Estimated by a model fitted to DFT

formula & method & remark & separation work [J/m^2] \\
\hline
film of trigonal BaMg2Sb2(10-11) on anti-Ruddlesden–Popper Ca4Bi2O(001) & surrogate r²SCAN+rVV10 & - & 0.77 \\
film of hexagonal YCu5(0001) on orthorhombic Ni3B(010) & surrogate r²SCAN+rVV10 & - & 4.41 \\
film of tetragonal Ni3P(110) on half-Heusler DyNiSb(100) & surrogate r²SCAN+rVV10 & this method failed a lab check: work of separation & 2.43 \\
film of hexagonal Pd2Si(11-21) on trigonal SrSb2O6(10-11) & surrogate r²SCAN+rVV10 & this method failed a lab check: work of separation & 1.7 \\